Machine-learning estimates, not calculations

{"compound": "4H-SiC", "system": "Mn-O pair (Mn_{i}–O_{i})", "method": "estimated HSE06", "binding energy (positive if they attract) (Mn_i(+2) + O_i(+1) → Mn_i–O_i(+3)) [eV]": 1.11}